Surrogate-model predictions

ML-estimated r2SCAN+rVV10 run on F-43m NbRuSb(110) on F-43m ScPdSb(100) finished: work of separation = 2.09 J/m²
ML-estimated r2SCAN+rVV10 run on Fm-3m Ac(111) on Im-3m Ta(100) finished: work of separation = 2.51 J/m²